Machine-learning estimates, not calculations

With estimated HSE06, we obtain for a pair made of a Te substitutional on O and a B substitutional on La in hexagonal lanthanum oxide (remark: shallow levels aren't counted) a transition level ε(2-/3-) measured down from the CBM of 0.14 eV.

Calculations on Zn on Mo's site next to Zn on Mo's site in 2H-MoS2 [P63/mmc] with surrogate HSE06 (remark: shallow levels aren't counted) yield a transition level ε(0/-) measured down from the CBM of 1.14 eV.

With ML-HSE06, we obtain for Se on O's site next to Sn on Zn's site in wurtzite ZnO [P63mc] (remark: shallow levels aren't counted) a transition level ε(2+/+) measured down from the CBM of 0.19 eV.

With ML-predicted HSE06, we obtain for a pair made of a Mn interstitial defect and a K interstitial defect in polar orthorhombic hafnium oxide [Pca2₁] (remark: shallow levels aren't counted) a transition level ε(-/2-) measured down from the CBM of 0.46 eV.

Calculations on a pair made of a Zn substitutional on Sn and a Cu substitutional on Sn in rutile tin dioxide [P4₂/mnm] with ML-predicted HSE06 (remark: shallow levels aren't counted) yield a transition level ε(-/2-) measured down from the CBM of 1.29 eV.

Calculations on As on F's site next to Hf on Ca's site in CaF2 [Fm-3m] with surrogate HSE06 (remark: shallow levels aren't counted) yield a transition level ε(2+/+) measured down from the CBM of 5.69 eV.

Calculations on a pair made of a Ni interstitial defect and a K substitutional on W in tungstenite (tungsten disulfide) [P6₃/mmc] with ML-HSE06 (remark: shallow levels aren't counted) yield a transition level ε(0/-) measured down from the CBM of 1.04 eV.

Calculations on a pair made of a Fe interstitial defect and a Fe interstitial defect in α-quartz silica [P3₂21] with ML-HSE06 (remark: shallow levels aren't counted) yield a transition level ε(+/0) measured down from the CBM of 3.32 eV.

Calculations on a pair made of an Y substitutional on Zn and a Ca substitutional on In in InGaZnO₄ (IGZO) [P2/m] (chemically ordered alloy) with surrogate HSE06 (remark: shallow levels aren't counted) yield a transition level ε(+/0) measured down from the CBM of 2.79 eV.

Calculations on a pair made of a H interstitial defect and a Li substitutional on Al in α-alumina with surrogate HSE06 (remark: shallow levels aren't counted) yield a transition level ε(+/0) measured down from the CBM of 7.19 eV.

With estimated HSE06, we obtain for interstitial Co next to interstitial O in monoclinic ZrO2 [P21/c] (remark: shallow levels aren't counted) a transition level ε(2+/0) measured down from the CBM of 3.27 eV.

Calculations on F on N's site next to Sc on Si's site in Si2N2O [Cmc21] with ML-HSE06 (remark: shallow levels aren't counted) yield a transition level ε(+/-) measured down from the CBM of 2.88 eV.

With ML-HSE06, we obtain for La on Hf's site next to Sr on Si's site in HfSiO4 [I41/amd] (remark: shallow levels aren't counted) a transition level ε(0/-) measured down from the CBM of 6.02 eV.

Calculations on a pair made of a Si substitutional and a Pd substitutional in Ge (germanium) with ML-estimated HSE06 (remark: shallow levels aren't counted) yield a transition level ε(-/2-) measured down from the CBM of 0.02 eV.

With ML-estimated HSE06, we obtain for a pair made of a H interstitial defect and a Fe interstitial defect in InP (indium phosphide) (remark: shallow levels aren't counted) a transition level ε(+/0) measured down from the CBM of 0.12 eV.

With ML-predicted HSE06, we obtain for a pair made of a Se substitutional on N and a Lu substitutional on Si in β-silicon nitride (remark: shallow levels aren't counted) a transition level ε(0/2-) measured down from the CBM of 0.67 eV.

With estimated HSE06, we obtain for Ba on Ce's site next to Ca on Ce's site in ceria (CeO2) [Fm-3m] (remark: shallow levels aren't counted) a transition level ε(-/2-) measured down from the CBM of 2.46 eV.

With surrogate HSE06, we obtain for Ag on Ga's site next to Sn on Ga's site in β-Ga2O3 [C2/m] (remark: shallow levels aren't counted) a transition level ε(0/-) measured down from the CBM of 2.62 eV.

With ML-HSE06, we obtain for a pair made of a Ti substitutional on Si and an Al substitutional on C in 4H-silicon carbide [P6₃mc] (remark: shallow levels aren't counted) a transition level ε(+/0) measured down from the CBM of 2.22 eV.

Calculations on In on Al's site next to Li on Al's site in wurtzite AlN [P63mc] with surrogate HSE06 (remark: shallow levels aren't counted) yield a transition level ε(-/2-) measured down from the CBM of 3.76 eV.

Calculations on a pair made of a Sr substitutional on Hf and a Na substitutional on Hf in HfZrO₄ (HZO) [Pc] (chemically ordered alloy) with ML-HSE06 (remark: shallow levels aren't counted) yield a transition level ε(+/0) measured down from the CBM of 4.82 eV.

Calculations on In on Si's site next to Pd on Si's site in diamond cubic Si [Fd-3m] with surrogate HSE06 (remark: shallow levels aren't counted) yield a transition level ε(+/0) measured down from the CBM of 0.69 eV.

Calculations on a pair made of a Zn interstitial and a Mn interstitial defect in zinc-blende ZnS [F4̄3m] with surrogate HSE06 (remark: shallow levels aren't counted) yield a transition level ε(0/-) measured down from the CBM of 0.05 eV.

With estimated HSE06, we obtain for Be on In's site next to Ca on In's site in bixbyite In2O3 [Ia-3] (remark: shallow levels aren't counted) a transition level ε(2+/+) measured down from the CBM of 2.43 eV.